| Crystal | Symmetry | Functional | Hole density of states mass [m_e] |
|---|---|---|---|
| GaSiTe | R3̄m | ML-r²SCAN | 0.40 |
| AgScO₂ | I4₁/amd | ML-r²SCAN | 3.36 |
| CsRbPuBr₄Cl₂ | C2/m | ML-r²SCAN+rVV10 | 4.0 |
| CsLi₂AlS₃ | Pnma | ML-r²SCAN | 3.78 |
| Ti₂GaO₅ | P2₁ | ML-r²SCAN | 7.4 |
| RbSr₂IO₆ | C2/m | ML-r²SCAN | 7.8 |
| Hg₂(HF₂)(PF₆)F₂ | P1̄ | ML-r²SCAN+rVV10 | 8.6 |
| Rb₄Zr₂Tl₂SnBr₂₂ | P1̄ | ML-r²SCAN+rVV10 | 7.3 |
| Sr3Ag2Br8 | C2/m | ML-r²SCAN+rVV10 | 5.7 |
| Eu₂HfO₅ | Pca2₁ | ML-r²SCAN | 5.9 |
| Ti(GaH₄)₄ | P4̄3m | ML-r²SCAN+rVV10 | 4.7 |
| Tl₂Ac₂Ti₃O₁₀ | I4/mmm | ML-r²SCAN | 2.63 |
| Ba₃YNpS₆ | Cm | ML-r²SCAN+rVV10 | 5.5 |
| AlGeAsSe | P3m1 | ML-r²SCAN+rVV10 | 0.82 |
| CdAsP | C2/m | ML-r²SCAN | 0.76 |
| KNaZr₂O₅ | P2₁/c | ML-r²SCAN | 9.2 |